{"formula": "Y2TiO5", "sg": "Cmcm", "case": "interstitial Ti", "xc": "ML-HSE06", "remark": "further charges may be stable", "(+/0) defect level above the top of the valence band [eV]": 4.46}